Approximate values from a learned model (not simulated directly):

Task: estimate the ML-r²SCAN result for monoclinic Hf$_{6}$Zr$_{9}$Si$_{5}$O$_{5}$ in C2/m.
Answer: bulk resistivity at room temperature 74 μΩ cm

Task: estimate the ML-r2SCAN+rVV10 result for tetragonal AgLa$_{5}$Te$_{8}$ in P-42m.
Answer: mean κ$_{lat}$ at 300 K with no phonon–isotope scattering (r2SCAN phonon BTE) 1.11 W/(m·K)

Q: What does ML-r²SCAN give for trigonal Ba$_{3}$MgIr$_{2}$O$_{9}$ in P-3m1?
A: The modulus of rigidity is 86 GPa.

Task: estimate the ML-r2SCAN+rVV10 result for P63/mmc Zn(0001) on P6/mmm Li3N(11-20), fit 2 (remark: this method failed a lab check).
Answer: interface separation energy 1.18 J m⁻²

Task: estimate the ML-r2SCAN+rVV10 with HSE06 band edges result for BiOF(001) contacted by MnPd(001) (remark: this method failed a lab check).
Answer: n-SBH 0.45 eV

Q: What does ML-r²SCAN give for the (10-1) face of triclinic CsTlRe$_{2}$O$_{8}$ in P1?
A: The E$_{surf}$ is 0.13 J m⁻².

Task: estimate the ML-r2SCAN+rVV10 result for Sn and Sr on each other's sites in Sr3SnS in Pnma (charge: 0).
Answer: antisite pair formation energy (nearby sites) 5.15 eV

Task: estimate the ML-r²SCAN result for Ca$_{66}$Mg$_{27}$Pd$_{7}$ glass (remark: a learned potential made the glass).
Answer: material density 2.15 g/cm³

Q: What does ML-r2SCAN+rVV10 with HSE06 band edges give for InGaAs$_{2}$(112) [zincblende (110)] contacted by Ta$_{3}$B$_{2}$(110) (remark: this method failed a lab check)?
A: The n-SBH is -0.02 eV.

Q: What does ML-r²SCAN give for the (111) face of cubic Fe$_{7}$Si in Pm-3?
A: The electron work function is 4.07 eV.

Q: What does ML-r²SCAN give for ZrCu4In in F-43m?
A: The predicted band gap is 0.00 eV.

Q: What does ML-r²SCAN give for hexagonal Y$_{3}$Sc$_{3}$CoPtCu in P-6?
A: The modulus of rigidity is 19.3 GPa.

Q: What does ML-r2SCAN+rVV10 give for amorphous Ge$_{21}$Te$_{19}$Se$_{8}$S$_{52}$ (remark: a learned potential made the glass)?
A: The formation energy is -0.14 eV atom⁻¹.

Task: estimate the ML-r²SCAN result for the (11-20) face of rhombohedral Y$_{6}$Ti$_{6}$AgBi$_{2}$O$_{25}$ in R3m (from the bulk band edges).
Answer: valence band maximum below the vacuum level 5.17 eV

Task: estimate the ML-r2SCAN+rVV10 result for the (100) surface of CsEuGaSe3 in P21/c.
Answer: valence band maximum below the vacuum level 1.75 eV

Q: What does ML-r²SCAN give for a single barium impurity atom in cubic Ir in Fm-3m?
A: The heat of solution ΔH$_{sol}$ from the pure element is 5.51 eV.

Q: What does ML-HSE give for tetragonal CsBr$_{2}$Cl$_{4}$ in I-42d?
A: The predicted band gap is 1.01 eV.

Task: estimate the ML-GGA-PBEsol result for the (113) face of tetragonal Ni$_{12}$ZnGe$_{3}$ in P4/mmm.
Answer: electron work function 4.93 eV

Q: What does ML-r²SCAN give for a single niobium impurity atom in α-Cr?
A: The heat of solution ΔH$_{sol}$ from the pure element is 0.77 eV.

Task: estimate the ML-r2SCAN+rVV10 with HSE06 band edges result for interstitial Ag in AgSbS2 in P2/c (in the growth that favours it most) (remark: further charges may be stable).
Answer: midgap formation energy 0.67 eV

Task: estimate the ML-r2SCAN+rVV10 result for orthorhombic SrZnSnO$_{4}$ in Ama2 (remark: without LO-TO splitting).
Answer: maximum zone-center phonon frequency (no LO-TO splitting) 695 1/cm

Task: estimate the ML-HSE result for monoclinic K$_{2}$ThSe$_{3}$ in C2/m.
Answer: predicted band gap 3.44 eV

Task: estimate the ML-r²SCAN result for Ba13Sr2 in I41/amd.
Answer: bulk modulus K 9.1 GPa

Q: What does ML-r²SCAN give for the (100) face of cubic LaAlO$_{3}$ in Pm-3m (from the bulk band edges)?
A: The valence band maximum below the vacuum level is 4.74 eV.

Q: What does ML-r²SCAN give for orthorhombic RbIn$_{2}$Au$_{3}$ in Cmmm?
A: The bulk resistivity at room temperature is 30.9 μΩ cm.

Task: estimate the ML-r2SCAN+rVV10 with HSE06 band edges result for a Co(0001) contact to GeS monolayer (remark: this method failed a lab check).
Answer: n-SBH 1.02 eV

Task: estimate the ML-r2SCAN+U result for orthorhombic Ni$_{2}$NbO$_{5}$ in Pbca.
Answer: conduction-band effective mass 4.7 m0

Q: What does ML-r²SCAN give for tetragonal Zn$_{3}$In$_{2}$S$_{5}$ in P4mm?
A: The conduction-band effective mass is 0.44 m0.

Q: What does ML-r2SCAN with HSE06 band edges give for a Li atom occupying a Zn lattice site in orthorhombic Rb$_{2}$ZnH$_{4}$ in Pnma (remark: further charges may be stable)?
A: The charge-state transition level (0/1-) referenced to the VBM is 1.82 eV.

Task: estimate the ML-r2SCAN+U result for the (0001) face of trigonal Rb$_{2}$MoF$_{6}$ in P-3m1.
Answer: valence band maximum below the vacuum level 4.69 eV

Q: What does ML-r2SCAN+U give for the Fe–Hf exchange defect in cubic FeHf$_{2}$O$_{2}$(PO$_{4}$)$_{2}$ in Fm-3m (charge: 0)?
A: The antisite pair formation energy (nearby sites) is 2.10 eV.

Task: estimate the ML-RPBE result for the (010) face of orthorhombic Ce$_{6}$Si$_{3}$Ni$_{6}$Sn$_{2}$Pb$_{3}$ in Pbcm.
Answer: DFT (RPBE) adsorption energy for H* -0.45 eV